According to ML-r2SCAN meta-GGA, tetragonal PbAu₂F₈ (#97) has a largest harvesting figure of 0.02 GPa.

At the ML-r2SCAN meta-GGA level, Zn10Sn2Ge3S8O12 (P2) shows a largest harvesting figure of 1.18 GPa.

According to ML-r2SCAN+rVV10 and r2SCAN, trigonal HgZn₄Te₅ (#156) has a largest harvesting figure of 0.17 GPa.

At the ML-r2SCAN meta-GGA level, trigonal CaPdTeO₆ (#149) shows a largest harvesting figure of 1.72 GPa.

According to ML-r2SCAN meta-GGA, trigonal In₂WO₆ (#150) has a largest harvesting figure of 2.57 GPa.

According to ML-r2SCAN and HSE06, hexagonal Ce₃BeCrS₇ (#173) has a largest harvesting figure of 2.19 GPa.

At the ML-r2SCAN+U and HSE06 level, cubic Be₃Mn₄Ni₃O₁₂Se (#218) shows a largest harvesting figure of 0.37 GPa.

According to ML-r2SCAN meta-GGA, orthorhombic MgGaSN (#29) has a largest harvesting figure of 5.12 GPa.

According to ML-r2SCAN+rVV10 and r2SCAN, AgCu2VSe4 (P-42m) has a largest harvesting figure of 0.36 GPa.

According to ML-r2SCAN meta-GGA, cubic Nd₃Au₃As₄ (#220) has a largest harvesting figure of 1.73 GPa.

At the ML-r2SCAN+rVV10 and r2SCAN level, orthorhombic HgBaSe₂ (#26) shows a largest harvesting figure of 1.43 GPa.

According to ML-r2SCAN+rVV10 and r2SCAN, hexagonal NaSnAs (#186) has a largest harvesting figure of 0.48 GPa.

At the ML-r2SCAN+U and HSE06 level, monoclinic LaPdWS₆ (#5) shows a largest harvesting figure of 3.64 GPa.

According to ML-r2SCAN meta-GGA, orthorhombic tantalum oxytrifluoride (#19) has a largest harvesting figure of 1.35 GPa.

At the ML-r2SCAN+rVV10 and r2SCAN level, tetragonal AgInGeS₄ (#82) shows a largest harvesting figure of 1.41 GPa.

According to ML-r2SCAN and PBEsol+U, Zn2MnTe3 (Cc) has a largest harvesting figure of 0.00 GPa.

At the ML-r2SCAN+rVV10 and r2SCAN level, orthorhombic Rb₂Na₂ZrTe₄ (#21) shows a largest harvesting figure of 0.10 GPa.

At the ML-r2SCAN+rVV10 and r2SCAN level, tetragonal HgZnSe₂ (#122) shows a largest harvesting figure of 0.71 GPa.

At the ML-r2SCAN+U and HSE06 level, orthorhombic BaCoNiF₇ (#46) shows a largest harvesting figure of 1.61 GPa.

At the ML-r2SCAN meta-GGA level, orthorhombic FrVB₂O₆ (#31) shows a largest harvesting figure of 2.25 GPa.

At the ML-r2SCAN meta-GGA level, hexagonal NaY₃SiTe₇ (#173) shows a largest harvesting figure of 9.27 GPa.

According to ML-r2SCAN meta-GGA, orthorhombic RbTaB₂O₆ (#31) has a largest harvesting figure of 3.89 GPa.

At the ML-r2SCAN meta-GGA level, triclinic BaAl₂SiS₆ (#1) shows a largest harvesting figure of 2.03 GPa.

According to ML-r2SCAN meta-GGA, AlScO2S (P4mm) has a largest harvesting figure of 1.21 GPa.